Within ML-r2SCAN, Ba2PtIrNb2 (#47) is found to have a resistivity times mean free path of 21.6 ×10⁻¹⁶ Ω m².

Within ML-r2SCAN, MgNi4Al5 (#123) is found to have a resistivity times mean free path of 10.5 ×10⁻¹⁶ Ω m².

EuYNi2Si4 (Amm2) was studied in ML-r2SCAN, where its resistivity times mean free path equals 17.9 ×10⁻¹⁶ Ω m².

SrPtGa9 (#194) was studied in ML-r2SCAN, where its resistivity times mean free path equals 20.4 ×10⁻¹⁶ Ω m².

CoIr2Te6 (P-31m) was studied in ML-r2SCAN+rVV10, where its resistivity times mean free path equals 21.4 ×10⁻¹⁶ Ω m².

Ba3Au2Zn4 (#12) was studied in ML-r2SCAN, where its resistivity times mean free path equals 17.6 ×10⁻¹⁶ Ω m².

Within ML-r2SCAN, La2RhGa2 (#12) is found to have a resistivity times mean free path of 24.0 ×10⁻¹⁶ Ω m².

Within ML-r2SCAN, Hf8NiZn3 (P4/mmm) is found to have a resistivity times mean free path of 16.7 ×10⁻¹⁶ Ω m².

Within ML-r2SCAN, Ag5Ga7 (#12) is found to have a resistivity times mean free path of 13.2 ×10⁻¹⁶ Ω m².

Ba2LaRh4Ga3 (#115) was studied in ML-r2SCAN, where its resistivity times mean free path equals 28.6 ×10⁻¹⁶ Ω m².

Sc3Ir2Pd (#65) was studied in ML-r2SCAN, where its resistivity times mean free path equals 14.3 ×10⁻¹⁶ Ω m².

Within ML-r2SCAN, LaY3Ag4 (P4/mmm) is found to have a resistivity times mean free path of 14.4 ×10⁻¹⁶ Ω m².

BaLaPt (#44) was studied in ML-r2SCAN, where its resistivity times mean free path equals 22.8 ×10⁻¹⁶ Ω m².

Within ML-r2SCAN, MgZr2TiC (#123) is found to have a resistivity times mean free path of 39.1 ×10⁻¹⁶ Ω m².

ErNi6Si (#187) was studied in ML-r2SCAN, where its resistivity times mean free path equals 15.2 ×10⁻¹⁶ Ω m².

Within ML-r2SCAN, Sr6CoNiSn2 (#139) is found to have a resistivity times mean free path of 59.7 ×10⁻¹⁶ Ω m².

Within ML-r2SCAN, LaPtAl (#62) is found to have a resistivity times mean free path of 27.9 ×10⁻¹⁶ Ω m².

Y3Te3S (#214) was studied in ML-r2SCAN, where its resistivity times mean free path equals 38.1 ×10⁻¹⁶ Ω m².

Ca2Ni2Al (#15) was studied in ML-r2SCAN, where its resistivity times mean free path equals 24.2 ×10⁻¹⁶ Ω m².

LaMo2AlC2 (P63/mmc) was studied in ML-r2SCAN, where its resistivity times mean free path equals 16.1 ×10⁻¹⁶ Ω m².

Within ML-r2SCAN, Pd3Cr3Zn2 (#127) is found to have a resistivity times mean free path of 23.6 ×10⁻¹⁶ Ω m².

Sr2Hf5Mg5Sc3Ag5 (#107) was studied in ML-r2SCAN, where its resistivity times mean free path equals 25.2 ×10⁻¹⁶ Ω m².

Within ML-r2SCAN, Mg3Ru4Ge (#47) is found to have a resistivity times mean free path of 8.7 ×10⁻¹⁶ Ω m².

Pt8Zn2Ge (#12) was studied in ML-r2SCAN, where its resistivity times mean free path equals 15.3 ×10⁻¹⁶ Ω m².